Machine-learning estimates, not calculations

Task: estimate the ML-predicted r²SCAN+rVV10 result for Im-3m Nb(110) on Pmn21 Te2SO7(110) (remark: this method failed a lab check: work of separation).
Answer: work of separation 2.84 J/m²

Task: estimate the ML-predicted r²SCAN+rVV10 result for P-3m1 ThCu2P2(0001) on I4/mcm TlInSe2(100).
Answer: work of separation 0.58 J/m²